# Learned estimates of DFT results for known or invented materials

Sr2Ir4InAs3 (R3m) by ML-r²SCAN => predicted band gap 0.00 eV
single-layer InSe on an Ir (100) electrode by ML-r2SCAN+rVV10 with HSE06 band edges (remark: this method failed a lab check) => electron barrier 0.75 eV
GaO5TiY (Pbam, no. 55) by ML-r2SCAN+U and HSE06 => static dielectric constant 19.6
In3Ti/ZrO2 by ML-r²SCAN (remark: a learned potential made the glass) => unrelaxed work of separation 1.11 J/m²
Ni4O8Sr(100) (Pbcn, no. 60), from the bulk band edges by ML-HSE06 => ionization energy 5.50 eV
amorphous Nb41Si36Ga23 oxide by ML-r²SCAN (remark: a learned potential made the glass) => static dielectric constant 9.6
HfO5SiSr (C2/c, no. 15) by ML-r²SCAN => static dielectric constant 19.5
a-Si11Sb18Te19S52 by an ML model of a learned potential => density 3.66 g/cm³
F3H4SbSi3Sm2 (P-3m1, no. 164) by ML-HSE06 with spin-orbit coupling (remark: 4f levels left out) => predicted band gap 1.22 eV
amorphous Zr51Sr31Y18 oxide by ML-r2SCAN with HSE06's shift (remark: a learned potential made the glass; this method failed a lab check) => predicted Tauc gap 5.26 eV
Tc3Ti2 (I4/mmm, no. 139) by ML-r²SCAN => formation energy -0.54 eV/atom
Ag2Cl4Cu3I4Li3(10-14) (R3m, no. 160) by ML-r²SCAN => ionization energy 5.09 eV